A fitted model's guesses (not simulated directly):

ML-r2SCAN run on orthorhombic Hg2RhLa in Cmcm, orthorhombic finished: rms Fermi velocity = 5.1 ×10⁵ m/s
ML-r2SCAN run on orthorhombic In4Pd2MgCa in Amm2, orthorhombic finished: rms Fermi velocity = 7.7 ×10⁵ m/s